Surrogate-model predictions for possibly hypothetical materials

1. zirconium triselenide (101) [P2<sub>1</sub>/m]/potassium chloride (110) [Fm-3m]: ML-r2SCAN+rVV10 with HSE06 band edges valence-band offset (ZrSe<sub>3</sub> minus KCl) 2.4 eV
2. F-43m AlSb(100) on F-43m BeSe(111)A: ML-r2SCAN+rVV10 with HSE06 band edges valence-band offset (AlSb minus BeSe) 1.6 eV
3. Ba<sub>2</sub>ZnN<sub>2</sub>(001) [I4/mmm]/SiGe(110) [F-43m]: ML-r2SCAN+rVV10 with HSE06 band edges valence-band offset (Ba<sub>2</sub>ZnN<sub>2</sub> minus SiGe) -0.1 eV
4. cesium hexachloroplatinate (111) [Fm-3m]/zinc oxide (0001)A [P6<sub>3</sub>mc], lattice match 2: ML-r2SCAN+rVV10 with HSE06 band edges valence-band offset (Cs<sub>2</sub>PtCl<sub>6</sub> minus ZnO) -1.2 eV
5. molybdenum disulfide (0001) [P6<sub>3</sub>/mmc]/copper niobium selenide (110) [P-43m], lattice match 2: ML-r2SCAN+rVV10 with HSE06 band edges valence-band offset (MoS<sub>2</sub> minus Cu<sub>3</sub>NbSe<sub>4</sub>) -0.5 eV
6. silver indium telluride (110) [I-42d]/calcium orthovanadate (100) [C2/m]: ML-r2SCAN+rVV10 with HSE06 band edges valence-band offset (AgInTe<sub>2</sub> minus Ca<sub>3</sub>V<sub>2</sub>O<sub>8</sub>) 3.2 eV
7. Pnma LaAsTe(101) on F-43m ZnS(110): ML-r2SCAN+rVV10 with HSE06 band edges valence-band offset (LaAsTe minus ZnS) 1.9 eV
8. F-43m AlP(110) on Pnma LaAsTe(101): ML-r2SCAN+rVV10 with HSE06 band edges valence-band offset (AlP minus LaAsTe) -1.3 eV
9. InSiTe<sub>3</sub>(0001) [P-31m]/rubidium hydride (110) [Fm-3m]: ML-r2SCAN+rVV10 with HSE06 band edges valence-band offset (InSiTe<sub>3</sub> minus RbH) -0.3 eV
10. cuprous oxide (111) [Pn-3m]/cadmium sulfide (110) [F-43m]: ML-r2SCAN+rVV10 with HSE06 band edges valence-band offset (Cu<sub>2</sub>O minus CdS) 1.0 eV
11. Pm-3m SrTiO3(100) on R-3m NaErS2(0001): ML-r2SCAN+rVV10 with HSE06 band edges (remark: 4f levels left out) valence-band offset (SrTiO<sub>3</sub> minus NaErS<sub>2</sub>) -1.7 eV
12. molybdenum disulfide (0001) [P6<sub>3</sub>/mmc]/indium tantalate (110) [P2/c]: ML-r2SCAN+rVV10 with HSE06 band edges valence-band offset (MoS<sub>2</sub> minus InTaO<sub>4</sub>) 2.2 eV
13. hafnium triselenide (001) [P2<sub>1</sub>/m]/copper indium diselenide (110) [I-42d]: ML-r2SCAN+rVV10 with HSE06 band edges valence-band offset (HfSe<sub>3</sub> minus CuInSe<sub>2</sub>) -0.3 eV
14. P63/mmc MoSe2(0001) on P4/nmm Ba2OTe(001), fit 2: ML-r2SCAN+rVV10 with HSE06 band edges valence-band offset (MoSe<sub>2</sub> minus Ba<sub>2</sub>OTe) -0.5 eV
15. Ima2 Ba2In2O5(100) on Pnma Sb2Se3(100): ML-r2SCAN+rVV10 with HSE06 band edges valence-band offset (Ba<sub>2</sub>In<sub>2</sub>O<sub>5</sub> minus Sb<sub>2</sub>Se<sub>3</sub>) -0.5 eV
16. AgIn<sub>5</sub>Se<sub>8</sub>(001) [P-42m]/magnesium oxide (100) [Fm-3m], lattice match 2: ML-r2SCAN+rVV10 with HSE06 band edges valence-band offset (AgIn<sub>5</sub>Se<sub>8</sub> minus MgO) 0.7 eV